Surrogate-model predictions

estimated hybrid DFT (HSE06) predicts that a gallium-on-oxygen substitution paired with the beryllium interstitial in HZO (Pc) (modeled as an ordered alloy) (remark: shallow levels aren't counted) has a transition level ε(1+/0) measured down from the CBM of 1.83 eV.

ML-hybrid DFT (HSE06) predicts that Be on Si's site next to Co on Si's site in zinc-blende SiGe (F-43m) (an ordered alloy) (remark: shallow levels aren't counted) has a transition level ε(0/1−) measured down from the CBM of 1.07 eV.